In contrast, LiNiPd2 intermetallic (Fm-3m, No. 225) has an ML-estimated Debye temperature of 330 kelvin.

Among its properties, Ca3S2(GeO4)3 has an ML-estimated Debye temperature of 385 kelvins.

Does anyone have the ML-estimated Debye temperature θ_D of Sr2CuTe0.24W0.76O6 (I4/m, No. 87) handy?
It's 360 kelvin.

If I recall correctly, Cr4Ga20Bi has an ML-estimated θ_D of 298 K.